Machine-learning estimates, not calculations

| Compound | Functional | Remark | Result |
|---|---|---|---|
| Hf5Te4(110) covered by HfGe2(010) | ML-estimated r2SCAN+rVV10 | - | work of separation (WoS) 1.68 J/m^2 |
| CuInSe2(101) covered by SbI3(01-12) | ML-estimated r2SCAN+rVV10 | - | work of separation (WoS) 0.33 J/m^2 |
| Mo5Ge3(110) covered by Tc(10-10) | ML-estimated r2SCAN+rVV10 | - | work of separation (WoS) 4.41 J/m^2 |
| Au(001) coating on ZrSi(210) (FeB structure) | ML-estimated r2SCAN+rVV10 | this method has passed no lab check, and failed one on pairs that react | interfacial cleavage energy 2.68 J/m^2 |